Throughout this document, values are a machine-learned model's estimates of what the named functional would produce, not calculations or measurements. Some random noise has been added.

As for the complex formed by nitrogen in an interstitial position and carbon in an interstitial position in diamond cubic Si (Fd-3m), the binding energy (positive if they attract) (between neutral defects) with estimated HSE comes out at about 2.6 eV.
Entry for the NMg2V complex in diamond cubic elemental silicon (Fd-3m, no. 227): estimated HSE total binding energy (neutral cluster relative to all its separate neutral parts, positive if bound) = 5.99 eV.
The E_bind (energy released on pairing) for neutral defects that estimated HSE assigns to Ru on Ge's site next to Ru on Ge's site in zinc-blende SiGe (F-43m, an ordered alloy) is 0.3 eV.
System: a substitutional Cu impurity paired with a substitutional Sn impurity (Cu(Si)–Sn(Si)) in diamond cubic silicon; functional: estimated HSE; pair binding energy for neutral pair from neutral constituents (positive if bound): 0.0 eV.
We consider the Ga–Ba complex (GaSi–BaGe) in zinc-blende SiGe (ordered arrangement of the alloy atoms), for which the estimated HSE pair binding energy (neutral defects, isolated defects minus complex) is 0.97 eV.
The table lists the estimated HSE association energy (neutral pair from neutral constituents, isolated defects minus complex) for the Ca(Ge)-Fe(Si) associate in zinc-blende SiGe (long-range-ordered alloy) as 1.9 eV.
The binding energy for neutral pair from neutral constituents (positive means attraction) for a defect pair of tantalum substituting for silicon and carbon substituting for germanium (Ta_Si–C_Ge) in zinc-blende Si0.5Ge0.5 (F-43m, chemically ordered alloy), according to estimated HSE, is about 1.6 eV.
Property: trap binding energy (last interstitial only, all species neutral, positive if trapped); system: the defect in diamond-cubic Ge (Fd-3m) made by adding an extra Ta atom between lattice sites to the Si4V complex; estimated HSE value: about 4.0 eV.
